AcLa2Gd5Si2Ir2 [P1] by ML-r2SCAN, from the Fermi surface -> mean plasma frequency 1.53 eV
trigonal Mn5SnSb4Os2 [P-31c, No. 163] by ML-r2SCAN+rVV10, from the Fermi surface -> mean plasma frequency 2.58 eV
trigonal SrSn2P2 (strontium tin phosphide) [P-3m1, No. 164] by ML-r2SCAN+rVV10 -> plasma frequency 0.95 eV
orthorhombic Zr6TiZn5 intermetallic [Immm, No. 71] by ML-DFT (r2SCAN) -> plasma frequency 1.92 eV
Rb2Cs(ZnO3)2 [C2/m] by ML-DFT (r2SCAN) -> plasma frequency 0.91 eV
rhombohedral ZrSc5Pb2N5 (zirconium scandium lead nitride) [R-3m, No. 166] by ML-DFT (r2SCAN) -> plasma frequency 4.30 eV
orthorhombic TiFeB4 (titanium iron boride) [Cmmm, No. 65] by ML-DFT (r2SCAN) -> plasma frequency 2.88 eV
tetragonal Hf3MnFe2 intermetallic [P4/mmm, No. 123] by ML-DFT (r2SCAN) -> plasma frequency 3.52 eV
monoclinic Hg4Pa5Te (mercury protactinium telluride) [C2/m, No. 12] by ML-r2SCAN+rVV10, from the Fermi surface -> mean plasma frequency 2.19 eV
CaPtAu2Ni [I4mm] by ML-DFT (r2SCAN) -> plasma frequency 3.92 eV
cubic Y4MgCu intermetallic [F-43m, No. 216] by ML-r2SCAN, from the Fermi surface -> mean plasma frequency 1.37 eV
orthorhombic Hf2CoSe3 (hafnium cobalt selenide) [Fmmm, No. 69] by ML-DFT (r2SCAN) -> plasma frequency 1.58 eV
rhombohedral Ti2PTe [R3m, No. 160] by ML-DFT (r2SCAN) -> plasma frequency 3.71 eV
hexagonal Nb6CoSn2 intermetallic [P-62m, No. 189] by ML-DFT (r2SCAN) -> plasma frequency 2.69 eV
hexagonal La2PdBi2 intermetallic [P63mc, No. 186] by ML-r2SCAN+rVV10 -> plasma frequency 0.58 eV
CuMoO2 [R-3m] by ML-DFT (r2SCAN) -> plasma frequency 3.22 eV
monoclinic Sc5Cu3Sn6Sb3Pt4 [Cm, No. 8] by ML-DFT (r2SCAN) -> plasma frequency 2.60 eV
orthorhombic Sr4Nb3Al8In3Au2 [Pmmn, No. 59] by ML-DFT (r2SCAN) -> plasma frequency 2.21 eV
orthorhombic HfMg6Zn5AgAu5 [Imm2, No. 44] by ML-DFT (r2SCAN) -> plasma frequency 4.78 eV
hexagonal Sr3FeP2N [P63/m, No. 176] by ML-DFT (r2SCAN) -> plasma frequency 0.81 eV
trigonal Ca2Ti6Fe2Co3C6 [P3m1, No. 156] by ML-DFT (r2SCAN) -> plasma frequency 1.73 eV
monoclinic Sc2Ti4Al3C3 (scandium titanium aluminum carbide) [C2/c, No. 15] by ML-DFT (r2SCAN) -> plasma frequency 2.71 eV
tetragonal Nb4In7Co intermetallic [I4/mcm, No. 140] by ML-DFT (r2SCAN) -> plasma frequency 2.24 eV
tetragonal Y4Ir3Al intermetallic [P4/mmm, No. 123] by ML-DFT (r2SCAN) -> plasma frequency 4.18 eV
monoclinic La8PdGa2 intermetallic [C2/m, No. 12] by ML-DFT (r2SCAN) -> plasma frequency 2.23 eV
cubic Ba2Rh6AuP (barium rhodium gold phosphide) [P-43m, No. 215] by ML-DFT (r2SCAN) -> plasma frequency 3.08 eV
triclinic Sc2Pt3In5 intermetallic [P1, No. 1] by ML-DFT (r2SCAN) -> plasma frequency 2.68 eV
tetragonal ordered ThTa0.5Nb1.5B6 [P4mm, No. 99] by ML-DFT (r2SCAN) -> plasma frequency 4.84 eV
tetragonal Hf2Nb15Co12P13 (hafnium niobium cobalt phosphide) [I4/m, No. 87] by ML-DFT (r2SCAN) -> plasma frequency 1.72 eV
orthorhombic Sr2HfMg2In10Ni2 [Cmc21, No. 36] by ML-DFT (r2SCAN) -> plasma frequency 3.26 eV
cubic Pt3ZnTa2 intermetallic [Fm-3m, No. 225] by ML-DFT (r2SCAN) -> plasma frequency 4.42 eV
orthorhombic Co7Ni14PdSe16 (cobalt nickel palladium selenide) [Cmmm, No. 65] by ML-DFT (r2SCAN) -> plasma frequency 1.71 eV